{"compound": "Cd2LaO4", "space_group": "C2/m", "method": "ML-DFT-r2SCAN", "modulus of elasticity in tension [GPa]": 75}
{"compound": "SSe3Zn4", "space_group": "P-43m", "method": "ML-r2SCAN+rVV10", "modulus of elasticity in tension [GPa]": 82}